Surrogate-model predictions

Task: estimate the ML-estimated HSE06 result for a pair made of Fe at the C position and Te at the Si position (FeC–TeSi) in zinc-blende carborundum.
Answer: association energy for EF at the CBM (> 0 is attractive) 0.78 eV

Task: estimate the estimated HSE06 result for a pair made of Te at the N position and the Ga self-interstitial (Te_N–Ga_i) in wurtzite gallium(III) nitride.
Answer: association energy for Te_N (q = +1) + Ga_i (q = +1) -> (Te_N-Ga_i) (q = +2) (> 0 is attractive) -0.1 eV

Task: estimate the surrogate HSE06 result for a pair made of a vacant S site and Li at an interstitial site (Vac_S–Li_i) in molybdenite (molybdenum(IV) sulfide) (P63/mmc).
Answer: association energy for EF at the CBM (> 0 is attractive) 1.3 eV

Q: What does surrogate HSE06 give for a pair made of Ag at the Hf position and Re at the Hf position (AgHf–ReHf) in monoclinic hafnium dioxide (P21/c)?
A: The association energy for neutral pair from neutral constituents (> 0 is attractive) is 5.65 eV.

Q: What does surrogate HSE06 give for a pair made of Hf at the W position and Hf at the W position (HfW–HfW) in 2H-tungsten disulphide?
A: The association energy for Hf_W (q = -1) + Hf_W (q = 0) -> (Hf_W-Hf_W) (q = -1) (> 0 is attractive) is 0.37 eV.

Q: What does ML-HSE06 give for a pair made of Hf at the Al position and Ta at the Al position (HfAl–TaAl) in wurtzite aluminium nitride?
A: The association energy for neutral pair from neutral constituents (> 0 is attractive) is 1.28 eV.

Q: What does ML-estimated HSE06 give for a pair made of Al at the Ca position and Na at an interstitial site (Al_Ca–Na_i) in cubic calcium difluoride?
A: The association energy for Al_Ca (q = +1) + Na_i (q = +1) -> (Al_Ca-Na_i) (q = +2) (> 0 is attractive) is 0.03 eV.

Q: What does ML-HSE06 give for B on Zr's site next to Se on O's site in HfZrO4 (Pc) (an ordered alloy)?
A: The association energy for EF at the CBM (> 0 is attractive) is 1.4 eV.

Q: What does ML-predicted HSE06 give for a pair made of Na at the Ga position and a vacant As site (NaGa–VAs) in zinc-blende gallium(III) arsenide?
A: The association energy for EF at the VBM (> 0 is attractive) is 2.05 eV.

Task: estimate the ML-estimated HSE06 result for a pair made of Ag at the Al position and Hf at the Al position (AgAl–HfAl) in θ-aluminium oxide (C2/m).
Answer: association energy for EF at the VBM (> 0 is attractive) -0.14 eV

Task: estimate the ML-HSE06 result for a pair made of Mg at the In position and the O self-interstitial (Mg_In–O_i) in c-indium sesquioxide.
Answer: association energy for Mg_In (q = -1) + O_i (q = +1) -> (Mg_In-O_i) (q = 0) (> 0 is attractive) 1.13 eV

Task: estimate the ML-HSE06 result for a pair made of Sr at the Si position and a vacant O site (SrSi–VO) in low quartz (silicon dioxide).
Answer: association energy for EF at the VBM (> 0 is attractive) 2.26 eV

Task: estimate the ML-predicted HSE06 result for a pair made of As at the O position and Sr at the Y position (AsO–SrY) in cubic yttrium(III) oxide (Ia-3).
Answer: association energy for As_O (q = -1) + Sr_Y (q = -1) -> (As_O-Sr_Y) (q = -2) (> 0 is attractive) -0.22 eV

Task: estimate the ML-estimated HSE06 result for a pair made of Be at the Zn position and N at the Te position (BeZn–NTe) in zinc-blende ZnTe.
Answer: association energy for neutral pair from neutral constituents (> 0 is attractive) -0.06 eV

Task: estimate the ML-estimated HSE06 result for a pair made of Cl at the O position and W at the Sn position (ClO–WSn) in α-stannous oxide.
Answer: association energy for Cl_O (q = +1) + W_Sn (q = +2) -> (Cl_O-W_Sn) (q = +3) (> 0 is attractive) -0.59 eV

Task: estimate the ML-HSE06 result for a pair made of N at the O position and vanadium at an interstitial site in monoclinic zirconium oxide (P21/c).
Answer: association energy for EF at the CBM (> 0 is attractive) 0.03 eV

Q: What does ML-HSE06 give for a pair made of Pd on a lattice site and C at an interstitial site (Pd_Si–C_i) in diamond cubic elemental silicon (Fd-3m)?
A: The association energy for Pd_Si (q = +1) + C_i (q = 0) -> (Pd_Si-C_i) (q = +1) (> 0 is attractive) is 1.42 eV.

Q: What does ML-estimated HSE06 give for a pair made of Ca at the Ti position and F at an interstitial site (Ca_Ti–F_i) in anatase titania?
A: The association energy for neutral pair from neutral constituents (> 0 is attractive) is 1.08 eV.

Q: What does ML-HSE06 give for a pair made of Be at an interstitial site and Fe at an interstitial site (Be_i–Fe_i) in C (carbon) (Fd-3m)?
A: The association energy for Be_i (q = 0) + Fe_i (q = -1) -> (Be_i-Fe_i) (q = -1) (> 0 is attractive) is 1.7 eV.

Q: What does ML-estimated HSE06 give for a pair made of N at the O position and N at an interstitial site (N_O–N_i) in beta-gallia (C2/m)?
A: The association energy for N_O (q = +1) + N_i (q = +1) -> (N_O-N_i) (q = +2) (> 0 is attractive) is 1.17 eV.

Task: estimate the ML-HSE06 result for a pair made of Li at the Si position and Ta at the Si position (LiSi–TaSi) in β-trisilicon tetranitride (P63/m).
Answer: association energy for Li_Si (q = -3) + Ta_Si (q = +1) -> (Li_Si-Ta_Si) (q = -2) (> 0 is attractive) 2.26 eV

Q: What does estimated HSE06 give for S on O's site next to interstitial Co in tetragonal SrTiO3 (I4/mcm)?
A: The association energy for S_O (q = 0) + Co_i (q = 0) -> (S_O-Co_i) (q = 0) (> 0 is attractive) is 0.13 eV.

Task: estimate the ML-predicted HSE06 result for a pair made of Sc at the B position and Ni at an interstitial site (Sc_B–Ni_i) in cubic boron monoarsenide (F-43m).
Answer: association energy for neutral pair from neutral constituents (> 0 is attractive) 0.19 eV

Task: estimate the surrogate HSE06 result for a pair made of Al on a lattice site and Hf on a lattice site (AlGe–HfGe) in diamond-cubic germanium.
Answer: association energy for Al_Ge (q = -1) + Hf_Ge (q = 0) -> (Al_Ge-Hf_Ge) (q = -1) (> 0 is attractive) -0.15 eV